CaIr4Ge6 in I-42m
functional: ML-r2SCAN
second-order elastic constant C33: 307 GPa

Y2Cu3In in P-62c
functional: ML-r2SCAN
second-order elastic constant C33: 111 GPa

MoAs2Se in P2_1/c
functional: ML-r2SCAN
second-order elastic constant C33: 130 GPa

K4WO5 in P-1
functional: ML-r2SCAN
second-order elastic constant C33: 73 GPa

La3Ni8In in R3m
functional: ML-r2SCAN
second-order elastic constant C33: 168 GPa

Ca2Fe2C2N in C2/m
functional: ML-r2SCAN
second-order elastic constant C33: 178 GPa

V3Cr3HgAsO6 in P4/mmm
functional: ML-r2SCAN
second-order elastic constant C33: 166 GPa

LaHf2N3 in Immm
functional: ML-r2SCAN
second-order elastic constant C33: 370 GPa

sodium magnesium fluoride in Pnma
functional: ML-r2SCAN
second-order elastic constant C33: 145 GPa

Zr2TiGeMo4Rh in Imm2
functional: ML-r2SCAN
second-order elastic constant C33: 315 GPa

Pt2Cu2Be in I4/mmm
functional: ML-r2SCAN
second-order elastic constant C33: 247 GPa

Mg3IrNi2Sn3 in P-62m
functional: ML-r2SCAN
second-order elastic constant C33: 114 GPa